Machine-learning estimates for possibly hypothetical materials

formula	space group	system	theory	remark	result
orthorhombic VB(010) on hexagonal Na<sub>3</sub>As(0001)	-	-	ML-r2SCAN+rVV10	this method failed a lab check	work of separation 1.16 J/m²
amorphous Sb6Te69Se25	-	-	ML-r2SCAN+rVV10	a learned potential made the glass	formation energy 0.09 eV/atom
amorphous SiO2/HfO2 with an oxide layer of 50% Ga and 50% Cs, at 3.6×10¹⁴ cations/cm²	-	-	ML-r²SCAN	a learned potential made the glass; this method failed a lab check; the HfO2 is largely crystalline	threshold shift -1.071 V
Fe<sub>0.67</sub>Co<sub>0.23</sub>Hf<sub>0.1</sub> metallic glass	-	-	ML-r²SCAN	a learned potential made the glass; the modulus is about 15% above a fully relaxed glass's	Young's modulus 147 GPa
PtZn	P6<sub>3</sub>/mmc	neutral zinc vacancy (V<sub>Zn</sub>), Zn-rich	ML-r²SCAN	-	defect formation energy 1.66 eV
amorphous Si67Cu33 oxynitride with 36% N	-	-	ML-r2SCAN+rVV10	a learned potential made the glass	formation energy -1.85 eV/atom
a-Al<sub>0.43</sub>Hf<sub>0.27</sub>Y<sub>0.27</sub>Ti<sub>0.03</sub>O<sub>1.65</sub>	-	-	ML-r2SCAN+rVV10	a learned potential made the glass	Young's modulus 135 GPa
CoNi<sub>4</sub>	I4/m	-	ML-r²SCAN	without LO-TO splitting	top optical phonon 273 cm⁻¹